Machine-learning estimates, not calculations

{"formula": "C", "sg": "Fd-3m", "case": "Cd at a C site next to Mg at a C site", "xc": "ML-predicted HSE06", "remark": "shallow levels aren't counted", "0/-1 level, VBM-referenced [eV]": 2.72}
{"formula": "theta-Al2O3", "sg": "C2/m", "case": "interstitial Na paired with an extra, interstitial Ni atom", "xc": "ML-predicted HSE06", "remark": "shallow levels aren't counted", "ε(+2/+1) referenced to the valence band edge [eV]": 3.07}
{"formula": "zinc-blende SiGe", "case": "F interstitial paired with an extra, interstitial Fe atom, an ordered alloy", "xc": "ML-estimated HSE06", "remark": "shallow levels aren't counted", "transition level above valence band (+2/+1) [eV]": 0.04}
{"formula": "bulk 2H-WSe2", "case": "vacancy left by a missing Se atom immediately neighbouring S at a site normally held by Se", "xc": "ML-estimated HSE06", "remark": "shallow levels aren't counted", "transition level for 0/-1 relative to the VBM [eV]": 1.08}
{"formula": "α-BeO", "case": "Cd_Be-Li_i pair", "xc": "ML-predicted HSE06", "remark": "shallow levels aren't counted", "thermodynamic charge transition level (-1/-3) from the valence band [eV]": 9.41}
{"formula": "rutile TiO2", "case": "1NN complex of substitutional Cl on the O site with one Fe atom in place of a host Ti atom", "xc": "estimated HSE06", "remark": "shallow levels aren't counted", "position of the +2/+1 level above the VBM [eV]": 0.55}
{"formula": "quartz-type GeO2", "case": "scandium on the germanium site next to a beryllium interstitial", "xc": "ML-HSE06", "remark": "shallow levels aren't counted", "transition level above valence band (+1/-1) [eV]": 5.26}
{"formula": "baddeleyite (zirconia)", "case": "Sr dopant on a Zr site neighboring the vanadium interstitial", "xc": "surrogate HSE06", "remark": "shallow levels aren't counted", "transition level above valence band (-2/-3) [eV]": 5.17}
{"formula": "4H-SiC", "case": "O on C's site next to interstitial Cl", "xc": "surrogate HSE06", "remark": "shallow levels aren't counted", "ε(+3/+1) above the valence band maximum [eV]": 0.4}
{"formula": "zinc-blende GaAs", "case": "niobium atom occupying a gallium site paired with oxygen replacing an arsenic atom", "xc": "ML-predicted HSE06", "remark": "shallow levels aren't counted", "transition level for +1/-1 relative to the VBM [eV]": 0.97}
{"formula": "diamond cubic Si", "case": "B at a site normally held by Si with substitutional S on the Si site as its nearest neighbour", "xc": "surrogate HSE06", "remark": "shallow levels aren't counted", "position of the +1/0 level above the VBM [eV]": 0.84}
{"formula": "rhombohedral LaAlO3", "case": "Na occupying one La site directly beside the C-on-Al substitution", "xc": "ML-HSE06", "remark": "shallow levels aren't counted", "location of ε(+3/+2) above the valence band edge [eV]": 0.16}
{"formula": "wurtzite GaN", "case": "Ni_Ga-Ta_Ga complex", "xc": "ML-estimated HSE06", "remark": "shallow levels aren't counted", "thermodynamic +2/+1 level above the valence band [eV]": 0.04}
{"formula": "HfZrO4", "sg": "Pc", "case": "Zn in place of one Hf atom paired with a Zn_Zr substitution, an ordered alloy", "xc": "surrogate HSE06", "remark": "shallow levels aren't counted", "transition level above valence band (+2/+1) [eV]": 0.34}
{"formula": "α-quartz SiO2", "case": "complex of the Si vacancy and a single C interstitial at nearest-neighbour separation", "xc": "ML-predicted HSE06", "remark": "shallow levels aren't counted", "transition level above valence band (0/-1) [eV]": 4.51}
{"formula": "baddeleyite-type HfO2", "case": "complex of As in place of one Hf atom and a Cu_i interstitial", "xc": "ML-estimated HSE06", "remark": "shallow levels aren't counted", "ε(-2/-4) referenced to the valence band edge [eV]": 5.33}